Surrogate-model predictions

Task: estimate the surrogate HSE06 result for Nb migration by the vacancy mechanism in Y2O3 in Ia-3 (bixbyite, on Y's site, paired with a vacancy of Y, charge -1).
Answer: long-range migration barrier 3.35 eV

Task: estimate the ML-estimated HSE06 result for Sn_C with a neighbouring V_C with charge 0 in 3C-SiC.
Answer: diffusion barrier 6.43 eV

Task: estimate the surrogate r2SCAN result for the In interstitial carrying total charge +1 in CaF2 (fluorite-type).
Answer: migration barrier 1.22 eV

Q: What does ML-r2SCAN give for the interstitial H atom in NiSi2 (fluorite-type)?
A: The hopping barrier for long-range diffusion is 0.41 eV.

Task: estimate the estimated r2SCAN result for Ge migration by the interstitial mechanism in InP in F-43m (zinc-blende, charge 0).
Answer: kinetic barrier to long-range diffusion 0.77 eV

Q: What does estimated HSE06 give for Ti migration by the interstitial mechanism in BAs in F-43m (zinc-blende, charge +2)?
A: The migration barrier is 2.78 eV.

Q: What does ML-r2SCAN give for the interstitial H atom in charge state +1 in ZnTe in F-43m (zinc-blende)?
A: The migration barrier is 0.49 eV.

Q: What does ML-r2SCAN give for Ge-site Sn with an adjacent Ge vacancy carrying total charge +1 in germanium?
A: The migration energy is 1.12 eV.

Task: estimate the ML-HSE06 result for interstitial Fe atoms [+1] in ZnSe in F-43m (zinc-blende).
Answer: migration enthalpy 0.34 eV

Q: What does ML-estimated r2SCAN give for P on interstitial sites carrying total charge +1 in BeO (wurtzite)?
A: The hopping barrier for long-range diffusion is 1.56 eV.

Q: What does ML-estimated HSE06 give for Zr(Ga) diffusing via V(Ga), q = -2 in GaP in F-43m (zinc-blende)?
A: The migration enthalpy is 2.2 eV.

Q: What does estimated HSE06 give for the Mn_C-V_C pair, q = +1 in diamond?
A: The hopping barrier for long-range diffusion is 8.61 eV.